{"compound": "V3SnSbO12", "space_group": "P4/mmm, #123", "method": "ML-r2SCAN+U", "predicted E_gap [eV]": 2.16}
{"compound": "K2H7P3O9", "space_group": "P-1", "method": "ML-r2SCAN", "predicted E_gap [eV]": 6.76}
{"compound": "Ga13Al14Si2As27", "space_group": "R3", "method": "ML-r2SCANh", "predicted E_gap [eV]": 1.55}
{"compound": "CeCuP", "space_group": "Pnma", "method": "ML-r2SCAN", "predicted E_gap [eV]": 0.00}
{"compound": "Sn2CoNi5 intermetallic", "space_group": "Pmm2, #25", "method": "ML-r2SCAN", "predicted E_gap [eV]": 0.00}
{"compound": "Rb5BrCl4", "space_group": "C2/m, #12", "method": "ML-r2SCAN+rVV10", "predicted E_gap [eV]": 5.13}
{"compound": "gallium vanadium molybdenum oxide (GaV2MoO6)", "space_group": "R3, #146", "method": "ML-r2SCAN+U", "predicted E_gap [eV]": 1.09}
{"compound": "Zn2Be11S12", "space_group": "I-4m2", "method": "ML-r2SCAN", "predicted E_gap [eV]": 1.49}